Surrogate-model predictions

compound; functional; remark; result
orthorhombic Nb2C(201)/cubic Ti3AlC(100) stack; ML-r2SCAN+rVV10; -; work of separation (WoS) 4.5 J/m^2
orthorhombic YGe3(001)/hexagonal NbSe2(0001) stack; ML-r2SCAN+rVV10; -; work of separation (WoS) 0.8 J/m^2
cubic KF(100)/cubic RuS2(100) stack; ML-r2SCAN+rVV10; -; work of separation (WoS) 0.4 J/m^2
Pm-3m CoAl(110) on I-42d CuInS2(110); ML-r2SCAN+rVV10; this method failed a lab check: work of separation; work of separation (WoS) 1.7 J/m^2
orthorhombic Ta5B6(010)/tetragonal ZnSnSb2(100) stack; ML-r2SCAN+rVV10; this method failed a lab check: work of separation; work of separation (WoS) 1.9 J/m^2
tetragonal V8N(100)/hexagonal BaAgSb(11-20) stack; ML-r2SCAN+rVV10; this method failed a lab check: work of separation; work of separation (WoS) 2.3 J/m^2
orthorhombic Co2Si(100)/monoclinic ZrMo2O8(20-1) stack; ML-r2SCAN+rVV10; this method failed a lab check: work of separation; work of separation (WoS) 1.9 J/m^2
tetragonal Zr3Te(100)/cubic Ir(110) stack; ML-r2SCAN+rVV10; -; work of separation (WoS) 5.2 J/m^2
interface between La(111) and spinel-type ZnGa2O4(001); ML-r2SCAN+rVV10; this method failed a lab check: a work of adhesion's change between two substrates; interfacial cleavage energy 2 J/m^2
I41/amd LuVO4(100) on P-3m1 PtS2(0001); ML-r2SCAN+rVV10; -; work of separation (WoS) 0.4 J/m^2
cubic Ir(100)/tetragonal BaTiO3(100) stack; ML-r2SCAN+rVV10; this method failed a lab check: work of separation; work of separation (WoS) 1.8 J/m^2
cubic ZrRh3(111)/hexagonal SrAg5(11-21) stack; ML-r2SCAN+rVV10; -; work of separation (WoS) 2.6 J/m^2